ML-r²SCAN+U and HSE06 predicts that MoNbLa<sub>5</sub>O<sub>12</sub> (#20) has a refractive index of 2.11.